| Compound | Symmetry | System | Functional | Remark | Result |
|---|---|---|---|---|---|
| rhombohedral zinc indium iron oxide Zn₃InFeO₆ | R3 | at 300 K | ML-r²SCAN | - | lattice thermal conductivity κ_pure of isotopically pure material 16.2 W m-1 K-1 |
| orthorhombic intermetallic YbV₃(201) slab | Pmmn | - | ML-r2SCAN+rVV10 | - | electron work function 3.38 eV |
| Pm-3n V3Sn(100) on P21/m HfS3(001) | - | - | ML-r2SCAN+rVV10 with HSE06 band edges | this method failed a lab check | electron injection barrier 0.18 eV |
| Si₁₋ₓSnₓ (x = 0.125)/Si₁₋ₓGeₓ (x = 0.84375) heterojunction (substrate: Ge(001)) | - | - | ML-HSE06+SOC | this method failed a lab check | hole barrier from Si₀.₈₇₅Sn₀.₁₂₅ into Si₀.₁₅₆₂₅Ge₀.₈₄₃₇₅ -0.30 eV |